Values estimated by a neural network for possibly hypothetical materials (not calculations)

At the ML-DFT-r2SCAN level, SrAgGa4Sn2 (R-3m) shows a shear elastic modulus of 16.5 GPa. At the ML-r2SCAN+rVV10 level, Rh7Al2B3 (R-3m) shows a shear elastic modulus of 86 GPa. According to ML-DFT-r2SCAN, Y2Os3Si (R-3m) has a shear elastic modulus of 56 GPa. According to ML-DFT-r2SCAN, ordered TiAl1.5Ga0.5Co6Rh3 (P3m1) has a shear elastic modulus of 91 GPa.